Machine-learning estimates, not calculations

WS2, diffusing Pd interstitials with charge +1, bulk 2H by surrogate HSE06 => long-range migration barrier 0.79 eV
polar orthorhombic HfO2, interstitially diffusing As in charge state 0 by ML-predicted r2SCAN => energy barrier for diffusion (excluding formation) 1.07 eV
cuprite Cu2O, Ta atom at an interstitial site, q = +5 by estimated HSE06 => migration barrier 1.29 eV
4H-SiC, Si-site Mo with an adjacent Si vacancy carrying total charge +2 by ML-estimated r2SCAN => activation energy for migration 5.79 eV
LiTaO3 (space group R3c), As migration by the interstitial mechanism, rhombohedral, charge +1 by ML-predicted r2SCAN => kinetic barrier to long-range diffusion 0.96 eV
SiO2 (space group P3221), migration of interstitial palladium, α-quartz, charge +2 by surrogate r2SCAN => migration barrier 0.51 eV
Si3N4 (space group P63/m), +3 state of P_int, β-phase by ML-estimated r2SCAN => diffusion barrier 0.6 eV
Nb, Re on Nb moving with a neighbouring V_Nb, bcc by ML-predicted r2SCAN => rate-limiting migration barrier 1.73 eV